Estimates from a network trained on simulations for materials that may not exist (not calculations):

compound, space group, functional, Drude plasma energy ħΩ_p [eV]
LaTaCuSi, Pmma, ML-DFT (r2SCAN), 3.0
YSiTe3, P21/m, ML-r2SCAN+rVV10, 2.0
La3Te7Au2, R-3m, ML-DFT (r2SCAN), 2.6
VNb5Rh6, Immm, ML-DFT (r2SCAN), 4.0
VAl4Rh, F-43m, ML-DFT (r2SCAN), 1.6
AlSi2, P6/mmm, ML-DFT (r2SCAN), 9.3
KCu2AlSe4, P4/mbm, ML-DFT (r2SCAN), 2.1
Fe3IrP8, P2/m, ML-DFT (r2SCAN), 2.1
Sr3Cu7Ag2, R-3m, ML-DFT (r2SCAN), 4.2
Hf2Ru5AsB2, P4/mbm, ML-DFT (r2SCAN), 3.0
Ca4Mn5Zn8Ni5, P2/m, ML-DFT (r2SCAN), 2.9
Ca2Pt3InAs4, P-4m2, ML-DFT (r2SCAN), 3.4